Estimated by a model fitted to DFT

Task: estimate the surrogate r2SCAN+rVV10 result for cubic ScAl3(110) on top of monoclinic TaSe3(10-2).
Answer: ideal work of separation 1.52 J/m²

Task: estimate the surrogate r2SCAN+rVV10 result for orthorhombic InI(010) on top of trirutile MgSb2O6(100).
Answer: ideal work of separation 0.54 J/m²

Task: estimate the surrogate r2SCAN+rVV10 result for cubic TbHg(111) on top of cubic CdTe(111)B (remark: this method failed a lab check: work of separation).
Answer: ideal work of separation 1.9 J/m²

Q: What does surrogate r2SCAN+rVV10 give for P6/mmm YCu5(10-10) on Cmcm CaAg(010)?
A: The ideal work of separation is 1.99 J/m².

Q: What does surrogate r2SCAN+rVV10 give for hexagonal Ti(10-11) on top of hexagonal Ti2GaC(0001)?
A: The ideal work of separation is 4.2 J/m².

Task: estimate the surrogate r2SCAN+rVV10 result for Be(0001)/SrF2(110) (fluorite type) (remark: this method failed a lab check: a work of adhesion's change between two substrates).
Answer: ideal work of separation 0.31 J/m²

Q: What does surrogate r2SCAN+rVV10 give for hexagonal TaB2(10-11) on top of α-Mg3Sb2(10-11) (remark: this method failed a lab check: work of separation)?
A: The ideal work of separation is 1.03 J/m².

Task: estimate the surrogate r2SCAN+rVV10 result for Fd-3m LaNi2(111) on R-3m Bi4Te3(10-14) (remark: this method failed a lab check: work of separation).
Answer: ideal work of separation 2.09 J/m²

Task: estimate the surrogate r2SCAN+rVV10 result for Fm-3m PbS(100) on Fd-3m MgAl2O4(100).
Answer: ideal work of separation 1.25 J/m²

Task: estimate the surrogate r2SCAN+rVV10 result for Fm-3m Cu(100) on P63/mmc CaIn2P2(0001) (remark: this method failed a lab check: work of separation).
Answer: ideal work of separation 2.27 J/m²

Task: estimate the surrogate r2SCAN+rVV10 result for β-TeO3(0001) on top of trigonal HfSe2(0001).
Answer: ideal work of separation 1.16 J/m²

Task: estimate the surrogate r2SCAN+rVV10 result for bcc Nb(100) on top of rutile RuO2(101).
Answer: ideal work of separation 4.72 J/m²

Task: estimate the surrogate r2SCAN+rVV10 result for P-3m1 CaMg2As2(0001) on I4/mmm Sr3Ti2O7(001).
Answer: ideal work of separation 1.22 J/m²

Q: What does surrogate r2SCAN+rVV10 give for hexagonal Ru2B3(10-11) on top of β′-TaRu(110)?
A: The ideal work of separation is 5.3 J/m².

Q: What does surrogate r2SCAN+rVV10 give for orthorhombic BaPd(010) on top of hexagonal V2AlC(0001)?
A: The ideal work of separation is 1.69 J/m².

Task: estimate the surrogate r2SCAN+rVV10 result for hexagonal Cd(10-10) on top of orthorhombic GaO2H(100) (remark: this method failed a lab check: work of separation).
Answer: ideal work of separation 0.42 J/m²

Q: What does surrogate r2SCAN+rVV10 give for NiAl(110)/Ca-ended CaZrO3(010) (orthorhombic perovskite type) (remark: this method failed a lab check: a work of adhesion's change between two substrates)?
A: The ideal work of separation is 1.24 J/m².

Q: What does surrogate r2SCAN+rVV10 give for orthorhombic YF3(010) on top of rhombohedral RbPrSe2(10-14)?
A: The ideal work of separation is 0.48 J/m².

Task: estimate the surrogate r2SCAN+rVV10 result for hexagonal V2AlC(10-10) on top of cubic YbHg(110).
Answer: ideal work of separation 1.87 J/m²

Q: What does surrogate r2SCAN+rVV10 give for tetragonal TaAs(103) on top of TaN(10-11) (P-62m)?
A: The ideal work of separation is 2.15 J/m².

Q: What does surrogate r2SCAN+rVV10 give for Cr(110)/B-ended Ta2B(001) (CuAl2 type) (remark: this method has passed no lab check, and failed one on pairs that react)?
A: The ideal work of separation is 4.75 J/m².

Task: estimate the surrogate r2SCAN+rVV10 result for hexagonal Ti(0001) on top of zircon-type YVO4(110) (remark: this method failed a lab check: work of separation).
Answer: ideal work of separation 2.72 J/m²

Q: What does surrogate r2SCAN+rVV10 give for hexagonal MoN(10-10) on top of cubic ThN(100)?
A: The ideal work of separation is 2.78 J/m².

Q: What does surrogate r2SCAN+rVV10 give for bcc Na(110) on top of rhombohedral GeTe(11-20) (remark: this method failed a lab check: work of separation)?
A: The ideal work of separation is 0.85 J/m².